These calculated values have been blurred a little, so none is exact.

Note on interstitial Li diffusion in cubic ZnSe (F-43m, no. 216, zinc-blende, q=+1): migration barrier (in all three dimensions) with approximate HSE06 is 0.47 eV.
The migration barrier (along [0 1 0]) obtained with approximate HSE06 for the F–vacancy pair moving on the N sublattice in orthorhombic Si2N2O (Cmc21, no. 36, orthorhombic, q=+3) (remark: r2SCAN's barrier changed by -0.31 eV from the smaller supercell to the larger, so it may not be converged in the cell's size; The guest and the vacancy have formal charges of one sign, so they may repel, and be kept together only by the definition; At the highest saddle the closed shell isn't the lowest electronic state) is 4.51 eV.
The short answer is that the approximate HSE06 migration barrier (in all three dimensions) for interstitial Zr diffusion in cubic SiC (F-43m, no. 216, 3C, q=+2) (remark: If the spin changes on the way, to 2 unpaired electrons, the barrier in r2SCAN could be as low as 1.84 eV) is 2.3 eV.
Here the migration barrier (in all three dimensions) for interstitial Mn diffusion in cubic CdTe (F-43m, no. 216, zinc-blende, q=+2, unpaired electrons: 5) (remark: The lowest form's or the saddle's largest moves, in the smaller cell and then in HSE06, add up to over 0.8 Å, so HSE06's value is less sure) is given by approximate r2SCAN as 0.10 eV.
According to approximate HSE06, the migration barrier (in all three dimensions) for interstitial P diffusion in cubic ordered Si0.5Ge0.5 (F-43m, no. 216, ordered zinc-blende, q=+1) equals 0.5 eV.
Applied to interstitial Cl diffusion in cubic MgO (Fm-3m, no. 225, rock-salt, q=+1), approximate HSE06 gives the migration barrier (in all three dimensions) as about 2.6 eV.
Evaluating the migration barrier (along [1 0 0]) for interstitial Cr diffusion in monoclinic ordered Hf0.5Zr0.5O2 (Pc, no. 7, ordered ferroelectric, q=+3, unpaired electrons: 3) with approximate r2SCAN gives about 3.02 eV.
